Estimated by a model fitted to DFT

{"compound": "rock-salt magnesium monoxide", "system": "In–Cl complex (In_Mg–Cl_i)", "method": "surrogate HSE", "binding energy (positive if they attract) (In_Mg(+1) + Cl_i(0) → In_Mg–Cl_i(+1)) [eV]": 0.04}
{"compound": "C", "space_group": "Fd-3m", "system": "Ga on C's site next to S on C's site", "method": "ML-HSE", "binding energy (positive if they attract) (between neutral defects) [eV]": 4.12}
{"compound": "β-gallium sesquioxide", "space_group": "C2/m", "system": "Ca–Sn complex (Ca_Ga–Sn_Ga)", "method": "ML-predicted HSE", "binding energy (positive if they attract) (Fermi level at mid-gap) [eV]": 0.42}
{"compound": "monoclinic HfO2", "space_group": "P21/c", "system": "In on Hf's site next to interstitial Na", "method": "ML-predicted HSE", "binding energy (positive if they attract) (Fermi level at the conduction band's bottom) [eV]": 0.39}
{"compound": "hexagonal gallium mononitride", "system": "Mg–H complex (Mg_Ga–H_i)", "method": "surrogate HSE", "binding energy (positive if they attract) (Mg_Ga(-1) + H_i(+1) → Mg_Ga–H_i(0)) [eV]": 1.12}
{"compound": "indium gallium zinc oxide", "space_group": "P2/m", "system": "Ge–Ge complex (Ge_Ga–Ge_Ga), ordered alloy", "method": "estimated HSE", "binding energy (positive if they attract) (Ge_Ga(+1) + Ge_Ga(+1) → Ge_Ga–Ge_Ga(+2)) [eV]": -0.38}
{"compound": "bixbyite diindium trioxide", "space_group": "Ia-3", "system": "Mo–S complex (Mo_In–S_O)", "method": "ML-estimated HSE", "binding energy (positive if they attract) (Mo_In(+1) + S_O(0) → Mo_In–S_O(+1)) [eV]": 0.27}
{"compound": "diamond cubic elemental silicon", "system": "Mo–Na complex (Mo_Si–Na_i)", "method": "surrogate HSE", "binding energy (positive if they attract) (between neutral defects) [eV]": 0.34}